orthorhombic Na₂RuO₄ (Pbca), point defect v(O) (q = 0), O-rich; ML-r2SCAN+U; formation energy: 1.6 eV
AgGe2AsS6 (C2/c), (010) surface; ML-r2SCAN+rVV10; ionization potential: 5.9 eV